Machine-learning estimates, not calculations

surrogate HSE06 gives N occupying one C site immediately neighbouring an extra Cu atom between lattice sites in 3C-SiC a pair binding energy at total charge 0 of 0.96 eV.
ML-HSE06 gives the nearest-neighbour configuration of one Al atom in place of a host Hf atom and one N atom in an interstitial position in monoclinic HfO2 (P21/c) a complex binding energy with E_F at the conduction band's bottom of -0.15 eV.
ML-estimated r2SCAN gives Ba_Al with a neighbouring V_Al in charge state -4 in Al2O3 (R-3c) (corundum) a migration barrier of 2.77 eV.
ML-predicted HSE06 predicts that Sn on Ge's site next to interstitial Be in zinc-blende SiGe (F-43m) (an ordered alloy) has a complex binding energy for total charge +2 of 0.1 eV.
ML-estimated HSE06 gives the 1NN complex of one Co atom in an interstitial position with the Si_C substitutional defect in diamond (remark: shallow levels aren't counted) a ε(+1/0) − E_V of 3.83 eV.
estimated HSE06 predicts that Ag occupying one In site immediately neighbouring the Sc-on-In substitution in In0.5Ga0.5As, with In and Ga in alternate (001) planes (the real alloy is mostly random) has an energy gain upon Ag_In(-1) + Sc_In(0) → Ag_In–Sc_In(-1) of 0 eV.
estimated HSE06 gives Br on As's site next to Mn on B's site in zinc-blende BAs a binding energy of the complex formed via Br_As(+1) + Mn_B(0) → Br_As–Mn_B(+1) of 0.6 eV.
estimated HSE06 predicts that a La_Ga substitution next to a Cr atom at an interstitial site in beta-Ga2O3 (C2/m) (remark: shallow levels aren't counted) has a +3/+2 level, VBM-referenced of 1.35 eV.
ML-predicted HSE06 gives substitutional P on the Zr site next to a single C atom replacing Zr in monoclinic ZrO2 (P21/c) (remark: shallow levels aren't counted) a transition level above valence band (+1/-1) of 3.87 eV.
ML-predicted HSE06 predicts that a Hf_Ge substitution next to interstitial cobalt in diamond-cubic Ge has a binding energy at E_F = the conduction band's bottom of 0.23 eV.
ML-HSE06 gives a vacancy of Si next to interstitial K in α-quartz SiO2 a binding energy (positive if they attract) (v_Si(-4) + K_i(+1) → v_Si–K_i(-3)) of 5.21 eV.
ML-HSE06 predicts that substitutional Mg on the Ga site adjacent to C at an interstitial site in wurtzite GaN (remark: shallow levels aren't counted) has a thermodynamic 0/-1 level above the valence band of 2.41 eV.